Estimates, from a fitted model

# ML-estimated band gap [eV]; ML-estimated static dielectric constant; ML-estimated enthalpy of formation ΔH_f [eV/atom]
Ta₂Rb₃Te₁₁Sb [Cc], 0.80 15.9 -0.55
Cu3Ru7O19, 0.24 20.0 -0.97
Sr3F2.97Cl0.03BiS3, 1.83 21.7 -2.65
Pr₄N₄Se₃ [Amm2], 1.24 21.9 -1.63
Ho0.4Ce0.6Ni0.92Sb, 0.26 23.5 -0.96
Sr₂SiSe₄ [Ama2], 3.02 10.6 -1.61
KTiAs₀.₈P₀.₂O₅, 3.24 17.1 -2.47
Al₅KS₆, 2.92 9.8 -1.27